crystal  method  remark  work per unit area to separate the interface into two free surfaces [J/m^2]
trigonal BaMg2Sb2(10-11) grown on rhombohedral Ba2BiSbO6(01-12)  ML-r2SCAN+rVV10  this method failed a lab check  0.9